Surrogate-model predictions

Pd(001)–WB(110) interface | ML-estimated r2SCAN+rVV10 (remark: this method has passed no lab check, and failed one on pairs that react) | interfacial work of separation: 4.14 J m-2
P4_2/mnm CrO2(110) on top of P6_3/mmc Sr(10-11) | ML-estimated r2SCAN+rVV10 | interfacial work of separation: 3.36 J m-2
Fd-3m Ti2C(111) on top of Pm-3m Ti3AlN(111) | ML-estimated r2SCAN+rVV10 | interfacial work of separation: 5.8 J m-2
I-42m V3S(110) on top of I4/m Ti4O5(001) | ML-estimated r2SCAN+rVV10 | interfacial work of separation: 2.36 J m-2
Ta(110)–Y2SiO5(−111) interface | ML-estimated r2SCAN+rVV10 (remark: this method failed a lab check: a work of adhesion's change between two substrates) | interfacial work of separation: 1.58 J m-2
Pm-3m LaPd3(100) on top of Pm-3m CsCl(100) | ML-estimated r2SCAN+rVV10 (remark: this method failed a lab check: work of separation) | interfacial work of separation: 0.61 J m-2
Pnnm FeP2(101) on top of F-43m GaP(110) | ML-estimated r2SCAN+rVV10 | interfacial work of separation: 1.48 J m-2
RuAl(110) on ZnWO4(010) (wolframite structure) | ML-estimated r2SCAN+rVV10 (remark: this method failed a lab check: a work of adhesion's change between two substrates) | interfacial work of separation: 1.19 J m-2
Fm-3m Fe3Si(110) on top of P-3m1 NiTe2(0001) | ML-estimated r2SCAN+rVV10 | interfacial work of separation: 1.59 J m-2
Pm-3m TbMg(100) on top of Fm-3m YN(100) | ML-estimated r2SCAN+rVV10 (remark: this method failed a lab check: work of separation) | interfacial work of separation: 1.72 J m-2
P6_3/mmc Ti2AlN(0001) on top of Immm V3B4(001) | ML-estimated r2SCAN+rVV10 | interfacial work of separation: 4.78 J m-2
Fm-3m Pd(110) on top of Fm-3m Rh(110) | ML-estimated r2SCAN+rVV10 | interfacial work of separation: 5.27 J m-2
P4/mcc NbTe4(110) on top of R-3c LaCuO3(10-14) | ML-estimated r2SCAN+rVV10 | interfacial work of separation: 0.64 J m-2
Na(110)–BaWO4(001) interface | ML-estimated r2SCAN+rVV10 (remark: this method failed a lab check: a work of adhesion's change between two substrates) | interfacial work of separation: 0.47 J m-2
Cmcm NiB(111) on top of Pm-3m SrTl(110) | ML-estimated r2SCAN+rVV10 | interfacial work of separation: 1.92 J m-2
Rh(001)–Si-terminated RuSi(111) interface | ML-estimated r2SCAN+rVV10 (remark: this method has passed no lab check, and failed one on pairs that react) | interfacial work of separation: 4.88 J m-2